compound & space group & case & method & remark & result \\
\hline
triclinic KMo₂NaO₁₂V₂ & P1, No. 1 & - & ML-r2SCAN+rVV10 & - & heat of formation -2.36 eV atom⁻¹ \\
58.7SiO₂-25Al₂O₃-12.5MgO-3.8TiO₂ glass (mol%) & - & - & ML-HSE06 & a learned potential made the glass & predicted band gap E_g including band-tail states 4.83 eV \\
2L-P₂S₃ (SG 2) & - & - & ML-r2SCAN+rVV10 & this method failed a lab check & reversible work of separation per unit interface area 0.231 J/m² \\
HfO₂(110) [Pca2₁] with a NdCd(100) [Pm3̄m] overlayer & - & - & ML-r2SCAN+rVV10 & this method failed a lab check & work of separation (WoS) 2.09 J/m² \\
ZrTe(101̄1) [P6̄m2] with a Cr₃C(010) [Pnma] overlayer & - & - & ML-r2SCAN+rVV10 & this method failed a lab check & work of separation (WoS) 3.77 J/m² \\
tetragonal zirconium palladium platinum arsenide (Zr₂PdPtAs₂) & P4̄m2, No. 115 & temperature: 300 & ML-r²SCAN & - & Tr(κ_L)/3 of the isotopically pure material at room temperature (BTE, r2SCAN functional) 7.0 W/m·K \\
monoclinic GeS₃V & P2₁/m, No. 11 & - & ML-r2SCAN+rVV10 & - & modulus of rigidity 25.9 GPa \\
film of Fe on a-ZrO₂ & - & - & ML-r²SCAN & a learned potential made the glass; this method failed a lab check & gate electrode EWF 4.28 eV \\
monoclinic C₈H₁₀Br₂PtN₄O₂ & C2/c, No. 15 & - & ML-r2SCAN+rVV10 and HSE06 & - & ε_s 4.46 \\
Sc3ZrCu2 & P4/mmm & - & ML-r2SCAN+rVV10 & - & predicted E_g 0.00 eV \\
Pnma YScO3(100) on P4mm BaTiO3(110) & - & - & ML-r2SCAN+rVV10 with HSE06 band edges & - & ΔE_v (film relative to the substrate) -0.16 eV \\
LaYI2H4 & R32 & (01-12) surface & ML-r²SCAN & - & IP 5.50 eV \\
trigonal BaO₆PTa & P3, No. 143 & - & ML-r2SCANh & - & ε_s 12.0 \\
trigonal Al₂Hg₇S₂₀Sn₂Zn₈ & P3̄m1, No. 164 & - & ML-r²SCAN & - & r2SCAN electronic dielectric constant 7.03 \\
Ta₃AlC₂(0001) [P6₃/mmc] contact to BN(0001) [P6₃/mmc] & - & - & ML-r2SCAN+rVV10 with HSE06 band edges & this method failed a lab check & n-type barrier height 2.30 eV \\
orthorhombic strontium manganese chromium fluoride (SrMnCrF₇) & Pnma, No. 62 & (011)-oriented surface, from the bulk band edges & ML-r2SCAN+U & - & IP 6.27 eV \\
Ta₂Se/single-layer ZrS₂ contact & - & - & ML-r2SCAN+rVV10 & - & unrelaxed work of adhesion 0.43 J/m² \\
orthorhombic CdClS₂Sb & Pnma, No. 62 & Ag_Cd center & ML-HSE06 & further charges may be stable & acceptor level (0/-) above E_v 0.32 eV \\
trigonal lithium tin fluoride (Li₂SnF₆) & P3̄1m, No. 162 & - & ML-r²SCAN & - & effective mass of holes 7.4 m_0 \\
monoclinic Cs₂NpO₂Pb₂S₄ & P2, No. 3 & - & ML-r2SCAN+rVV10 & - & predicted E_g 1.00 eV \\
orthorhombic Hf-Sn-Zn compound HfSn₂Zn₁₀ & Fmmm, No. 69 & - & ML-r²SCAN & - & heat of formation -0.02 eV atom⁻¹ \\
HfMnSi & P-62m & - & ML-r²SCAN & - & modulus of rigidity 103 GPa \\
ZnTe(110) [F4̄3m]/4H SiC(112̄0) interface & - & - & ML-r2SCAN+rVV10 with HSE06 band edges & - & ΔE_v (film relative to the substrate) 0.77 eV \\
Ni₃Si(110) [Pm3̄m] contact to ZnSe(110) [F4̄3m] & - & - & ML-r2SCAN+rVV10 with HSE06 band edges & this method failed a lab check & n-type barrier height 0.92 eV \\
Ga3AlP4 & P-43m & Mg on Al's site & ML-HSE06 & further charges may be stable & acceptor level (0/-) above E_v 0.06 eV \\
monoclinic AsS₇Sr₂V & Cm, No. 8 & - & ML-r²SCAN & - & high-frequency dielectric constant 5.36 \\
monoclinic mercury indium niobium oxide (Hg₂InNbO₆) & P2₁/c, No. 14 & Hg_In center & ML-r2SCAN with HSE06 band edges & further charges may be stable & acceptor level (0/-) above E_v 0.89 eV \\
orthorhombic B₂O₄Sr & Pbcn, No. 60 & Be_B center & ML-HSE06 & further charges may be stable & donor level (+/0) above E_v 0.31 eV \\
tetragonal Ag₂F₂PoSSr₂ & P4mm, No. 99 & Ag vacancy migration, ion charge: 1, path: the easiest & ML-HSE06 on a learned potential's paths & - & diffusion barrier 0.03 eV \\
monoclinic nickel germanide (Ni₆Ge) & C2/m, No. 12 & (001)-oriented surface & ML-RPBE & - & energy of hydrogen adsorption with the revised Perdew–Burke–Ernzerhof (RPBE) functional -0.50 eV \\
CsNaSiPbN4 & P63/mmc & - & ML-r²SCAN & - & heat of formation -0.23 eV atom⁻¹ \\
TiN(100)/single-layer MoSe₂ contact & - & - & ML-r2SCAN+rVV10 & - & unrelaxed work of adhesion 0.73 J/m² \\